Values estimated by a neural network for possibly hypothetical materials (not simulated directly):

Q: What does ML-r²SCAN give for AlH2P3O10 (P21/c, no. 14)?
A: The estimated change in the smallest direct energy gap per unit volumetric strain is -3.29 eV.

Q: What does ML-r²SCAN+rVV10 give for CdIn2SiN4 (I-42m, no. 121)?
A: The estimated change in the smallest direct energy gap per unit volumetric strain is -4.73 eV.